# Approximate values from a learned model for possibly hypothetical materials (not first-principles results)

Within ML-r²SCAN+rVV10, amorphous As68In32 oxide (remark: a learned potential made the glass) is found to have a Young's modulus of 61 GPa.
tungsten hafnium phosphorus oxide glass (W₀.₃₄Hf₀.₃₃P₀.₃₃O₂.₅₀₅) was studied in ML-r²SCAN+rVV10 (remark: a learned potential made the glass), where its Young's modulus equals 52.5 GPa.
Se-Sb-In glass (37 at.% Sb and 11 at.% In, balance Se) was studied in ML-r²SCAN+rVV10 (remark: a learned potential made the glass), where its Young's modulus equals 24.6 GPa.
Within ML-r²SCAN+rVV10, amorphous Si68O20P12 oxide (remark: a learned potential made the glass) is found to have a Young's modulus of 63 GPa.
Within ML-r²SCAN+rVV10, Se-Sb-S-In glass (36 at.% Sb, 11 at.% S and 8 at.% In, balance Se) (remark: a learned potential made the glass) is found to have a Young's modulus of 23.0 GPa.
Within ML-r²SCAN+rVV10, Hf-H-N glass (29 at.% H and 28 at.% N, balance Hf, 2.098 g/cm3) (remark: a learned potential made the glass) is found to have a Young's modulus of 165 GPa.
amorphous La73Mo27 oxide was studied in ML-r²SCAN+rVV10 (remark: a learned potential made the glass), where its Young's modulus equals 70 GPa.
Within ML-r²SCAN+rVV10, Te-Sb-Ga glass (25 at.% Sb and 9 at.% Ga, balance Te) (remark: a learned potential made the glass) is found to have a Young's modulus of 21.5 GPa.
Within ML-r2SCAN meta-GGA, amorphous Mo68Hf32 (remark: a learned potential made the glass; the modulus is about 15% above a fully relaxed glass's) is found to have a Young's modulus of 125 GPa.
amorphous Hf17Te64Se15S4 was studied in ML-r²SCAN+rVV10 (remark: a learned potential made the glass), where its Young's modulus equals 23.7 GPa.
Within ML-r²SCAN+rVV10, B-Ta-O glass (cation ratio B:Ta = 85:15) (remark: a learned potential made the glass) is found to have a Young's modulus of 42.1 GPa.
amorphous Si54Zr25Li11Al10 oxide was studied in ML-r²SCAN+rVV10 (remark: a learned potential made the glass), where its Young's modulus equals 79 GPa.